Approximate values from a learned model for possibly hypothetical materials

## Sr<sub>4</sub>Zn<sub>3</sub>SiAu<sub>12</sub> [#8]
ML-r²SCAN results
plasmonic FOM (−Re ε/Im ε) at 633 nm: 0.51

## La-Ti-Au-In compound LaTiAuIn [#160]
ML-r²SCAN results
plasmonic FOM (−Re ε/Im ε) at 633 nm: 0.12

## La-Pd-Ag compound LaPd<sub>2</sub>Ag [#63]
ML-r²SCAN results
plasmonic FOM (−Re ε/Im ε) at 633 nm: 0.07

## La-Zn-In-Cu compound La<sub>12</sub>Zn<sub>3</sub>InCu<sub>2</sub> [#105]
ML-r²SCAN results
plasmonic FOM (−Re ε/Im ε) at 633 nm: 0.50

## Ni-Ru-Zn compound Ni<sub>4</sub>RuZn<sub>5</sub> [#47]
ML-r²SCAN results
plasmonic FOM (−Re ε/Im ε) at 633 nm: 0.41

## Sc3Pt5Si [Imma]
ML-r²SCAN results
plasmonic FOM (−Re ε/Im ε) at 633 nm: 0.04

## Mg-Ir-Ag compound MgIr<sub>4</sub>Ag<sub>4</sub> [#139]
ML-r²SCAN results
plasmonic FOM (−Re ε/Im ε) at 633 nm: 0.32

## Ca<sub>3</sub>Hf<sub>3</sub>Al<sub>6</sub>As<sub>2</sub>Pt<sub>10</sub> [#123]
ML-r²SCAN results
plasmonic FOM (−Re ε/Im ε) at 633 nm: 0.17

## Ca2NiAu3Ga4 [P-4m2]
ML-r²SCAN results
plasmonic FOM (−Re ε/Im ε) at 633 nm: 0.75

## CeNiGeO [Pmmn]
ML-r²SCAN results
plasmonic FOM (−Re ε/Im ε) at 633 nm: 0.04

## Y3Pt5Si [Imma]
ML-r²SCAN results
plasmonic FOM (−Re ε/Im ε) at 633 nm: 0.09

## Ba<sub>2</sub>As<sub>4</sub>CuIn<sub>3</sub> [#115]
ML-r²SCAN results
plasmonic FOM (−Re ε/Im ε) at 633 nm: 0.01